However they are worded, all statements below give machine-learned estimates of the named method's results, not calculations or measurements. Some random noise has been added.

When interstitial Hf next to interstitial Ta in zinc-blende SiGe (F-43m, an ordered alloy) is treated with estimated HSE06, the pairing energy for neutral pair from neutral constituents (isolated defects minus complex) is 1.3 eV.
Within estimated HSE06, the E_bind (positive means attraction) for neutral pair from neutral constituents for a Cr–Mg defect pair (CrSi–MgGe) in zinc-blende Si0.5Ge0.5 (an ordered alloy) comes to 1.1 eV.
Entry for the defect in α-Ge made by adding one Na atom in an interstitial position to the vacancy-centred As2V cluster: estimated HSE06 trapping energy (energy released when the neutral cluster binds one more neutral interstitial) = 1.6 eV.
The estimated HSE06 functional places the stepwise interstitial binding energy for the dopant-decorated vacancy SbV in diamond cubic Si with Cu at an interstitial site attached (remark: all defects neutral) at 3.67 eV.
The attachment energy (one extra neutral interstitial joining a neutral cluster, positive if bound) for one S atom in an interstitial position held at a dopant-vacancy complex of composition In3V in α-germanium, according to estimated HSE06, is 4.2 eV.
Based on estimated HSE06, the complex binding energy for neutral defects (> 0 is attractive) for a complex of molybdenum on a lattice site and yttrium on a lattice site in diamond cubic Si (Fd-3m) is estimated at 2.56 eV.
The estimated HSE06 functional places the association energy (neutral defects, positive means attraction) for substitutional chromium complexed with substitutional tantalum in diamond-cubic germanium (Fd$\bar{3}$m, cubic) at 2.00 eV.
For the Mo interstitial trapped by a vacant site bordered by one B in substitutional positions in α-Ge, estimated HSE06 gives the interstitial binding energy (relative to the existing neutral cluster and a distant neutral interstitial, positive if bound) as 4.41 eV.
Here the binding energy of the complex for neutral defects (positive means attraction) for an In–N defect pair (In(Ge)–N(Si)) in zinc-blende Si₀.₅Ge₀.₅ (ordered alloy structure) is given by estimated HSE06 as 1.9 eV.
The predicted binding energy of the added interstitial for the dopant-decorated vacancy SV in diamond cubic silicon (Fd-3m) after capturing one N atom in an interstitial position (remark: all defects neutral), using estimated HSE06, is 4.5 eV.
If estimated HSE06 is used for the (Zr$_\text{Si}$–Zn$_\text{Si}$) defect complex in diamond cubic silicon, the resulting complex binding energy (positive = bound) for neutral defects is 1.60 eV.
The estimated HSE06 functional places the binding energy Eb (energy cost of separating the pair) for neutral defects for the cobalt-hydrogen pair (Co_Si–H_Si) in diamond cubic Si (Fd-3m) at 1.8 eV.
The estimated HSE06 prediction for the total binding energy (fully separated minus clustered, neutral charge states throughout) of a dopant-vacancy complex of composition Sb2In2V in Si is 6.67 eV.
We consider Mn replacing Ge next to the vanadium interstitial in zinc-blende Si₀.₅Ge₀.₅ (ordered alloy structure), for which the estimated HSE06 association energy (isolated defects minus complex) for neutral defects is 2.6 eV.
Property: binding energy Eb for neutral pair from neutral constituents (positive means attraction); system: the (Cl(i) + S(Si)) complex in diamond cubic Si; estimated HSE06 value: about 1.68 eV.
Question: For a vacancy decorated with one S and one Sb on adjacent substitutional sites in silicon (Si), what is the vacancy-dopant cluster binding energy (amount by which the neutral cluster lies below all its isolated neutral parts) in estimated HSE06? Answer: 4.3 eV.
If you need the binding energy of the complex for neutral pair from neutral constituents (positive = bound) for a complex of La at a substitutional site and Li at a substitutional site in diamond-cubic germanium, estimated HSE06 gives about 2.7 eV.
Q: What is the estimated HSE06 complex binding energy (neutral defects, positive if bound) for the complex formed by a Cu interstitial defect and an Ag interstitial defect in zinc-blende SiGe (F-43m, cubic, ordered alloy structure)? A: 0.4 eV.
